Output of a DFT surrogate for possibly hypothetical materials.

ML-DFT-r2SCAN gives RhNiLaP2 (space group No. 119) an imaginary dielectric function ε_2(633 nm) of 13.6. ML-DFT-r2SCAN gives Mg10Ge3In3 (space group No. 189) an imaginary dielectric function ε_2(633 nm) of 37.2. ML-DFT-r2SCAN predicts that MgAl2Sn2 (space group P4/mbm) has an imaginary dielectric function ε_2(633 nm) of 38.3. ML-DFT-r2SCAN predicts that SnPdLaP (space group No. 11) has an imaginary dielectric function ε_2(633 nm) of 14.2. ML-DFT-r2SCAN gives Sr5Fe2Bi (space group I4/mcm) an imaginary dielectric function ε_2(633 nm) of 12.1. ML-DFT-r2SCAN predicts that ZnNb6SrN2 (space group No. 225) has an imaginary dielectric function ε_2(633 nm) of 23.2. ML-DFT-r2SCAN gives AuLa6Te5 (space group No. 164) an imaginary dielectric function ε_2(633 nm) of 3.5. ML-DFT-r2SCAN predicts that Zr2Mg2Ca3 (space group No. 65) has an imaginary dielectric function ε_2(633 nm) of 14.8. ML-DFT-r2SCAN predicts that Ag2Hf9Ge6O5 (space group No. 65) has an imaginary dielectric function ε_2(633 nm) of 15.4. ML-DFT-r2SCAN predicts that Ru2CaSiN (space group No. 63) has an imaginary dielectric function ε_2(633 nm) of 18.9. ML-DFT-r2SCAN gives CoNbTe (space group No. 194) an imaginary dielectric function ε_2(633 nm) of 21.3. ML-DFT-r2SCAN predicts that Pd4Cu4Se3SO4 (space group No. 9) has an imaginary dielectric function ε_2(633 nm) of 11.9. ML-DFT-r2SCAN predicts that Sn2Pt2Cu2Ir (space group No. 193) has an imaginary dielectric function ε_2(633 nm) of 16.1. ML-DFT-r2SCAN gives Ta3CaC4 (space group No. 221) an imaginary dielectric function ε_2(633 nm) of 12.4. ML-DFT-r2SCAN gives Sn3Pt4Zn2 (space group C2/m) an imaginary dielectric function ε_2(633 nm) of 14.6. ML-DFT-r2SCAN gives Mo6W5Nb (space group No. 71) an imaginary dielectric function ε_2(633 nm) of 26.7. ML-DFT-r2SCAN predicts that SnNi2Sr2 (space group No. 127) has an imaginary dielectric function ε_2(633 nm) of 14.6. ML-DFT-r2SCAN gives AuCo3Cr2Sc12 (space group No. 189) an imaginary dielectric function ε_2(633 nm) of 19.9. ML-DFT-r2SCAN gives AlCo6Ge (space group No. 123) an imaginary dielectric function ε_2(633 nm) of 21.6. ML-DFT-r2SCAN gives Ru6Ga3Zn2Hf3Y6 (space group No. 164) an imaginary dielectric function ε_2(633 nm) of 21.5. ML-DFT-r2SCAN gives Au8Cu (space group I4/mmm) an imaginary dielectric function ε_2(633 nm) of 3.3. ML-DFT-r2SCAN gives GaPt2Mg8 (space group No. 12) an imaginary dielectric function ε_2(633 nm) of 21.5. ML-DFT-r2SCAN gives In5NiCa (space group No. 123) an imaginary dielectric function ε_2(633 nm) of 26.5. ML-DFT-r2SCAN gives BaMo4Ta5 (space group No. 123) an imaginary dielectric function ε_2(633 nm) of 21.4. ML-DFT-r2SCAN gives NiBa2AsN (space group No. 123) an imaginary dielectric function ε_2(633 nm) of 4.2. ML-r²SCAN+rVV10 predicts that As4Cu3Bi8 (space group P-4m2) has an imaginary dielectric function ε_2(633 nm) of 24.2. ML-r²SCAN+rVV10 predicts that BGaSb2 (space group No. 160) has an imaginary dielectric function ε_2(633 nm) of 8.8. ML-DFT-r2SCAN gives TaGaAu (space group Immm) an imaginary dielectric function ε_2(633 nm) of 22.7. ML-DFT-r2SCAN predicts that Ta2Ca (space group No. 129) has an imaginary dielectric function ε_2(633 nm) of 15.9. ML-DFT-r2SCAN predicts that InWMoZn (space group F-43m) has an imaginary dielectric function ε_2(633 nm) of 23.7. ML-DFT-r2SCAN predicts that Al4Au3Ni (space group No. 123) has an imaginary dielectric function ε_2(633 nm) of 24.4. ML-DFT-r2SCAN gives HfZrSnC (space group P-3m1) an imaginary dielectric function ε_2(633 nm) of 16.9.